Machine-learning estimates for real and hypothetical materials.

With an ML model of a dielectric-dependent hybrid+SOC, we obtain for the SrSnO3/PbTixGe1−xO3 (x = 0.5) heterojunction, (001) orientation, at the in-plane lattice constant of GdScO3 (remark: this method failed a lab check) an Ec(PbTi0.5Ge0.5O3) - Ec(SrSnO3) of 0.24 eV.